{"formula": "monoclinic AlWRu₃", "sg": "C2/m", "xc": "ML-r2SCAN", "resistivity–mean free path product (ρλ) [×10⁻¹⁶ Ω m²]": 14.2}
{"formula": "rhombohedral SmBa₂SbO₆", "sg": "R3̄", "xc": "ML-HSE06", "remark": "4f levels left out", "estimated electronic band gap E_g with SOC included [eV]": 5.80}
{"formula": "tetragonal Ti₃HfBa₄O₁₂", "sg": "I4mm", "xc": "ML-r2SCAN", "m_e* (∥ ab) [m_0]": 0.53}
{"formula": "orthorhombic In₅ZnY₆", "sg": "Cmmm", "xc": "ML-r2SCAN", "450 nm reflectance [%]": 58.5}
{"formula": "LuMoC2", "sg": "Pnma", "xc": "ML-r2SCAN", "450 nm reflectance [%]": 46.0}
{"formula": "orthorhombic SnInLa₂F₃", "sg": "Cmmm", "xc": "ML-r2SCAN", "imaginary part of the interband dielectric function at 1.25 eV": 7.5}
{"formula": "hexagonal SnMnSc", "sg": "P6̄2m", "xc": "ML-r2SCAN", "imaginary part of the relative permittivity at 633 nm": 18.1}
{"formula": "triclinic Ta₂CuMg₂O₈", "sg": "P1̄", "xc": "ML-r²SCAN+U", "largest local moment [Bohr magnetons]": 0.72}
{"formula": "hexagonal YGe₂", "sg": "P6₃/mmc", "xc": "ML-r²SCAN+rVV10", "total magnetic moment per atom [μB per atom]": 0.000}
{"formula": "orthorhombic AgPtLaCa", "sg": "Amm2", "xc": "ML-r2SCAN", "worst-axis ρ_0λ [×10⁻¹⁶ Ω m²]": 22.7}
{"formula": "ErUZn2AgIr", "sg": "C2", "xc": "ML-r2SCAN", "imaginary part of the interband dielectric function at 1 eV": 42.5}
{"formula": "NiGe2Pd18Rh3", "sg": "Pmm2", "xc": "ML-r2SCAN", "C33 [GPa]": 258}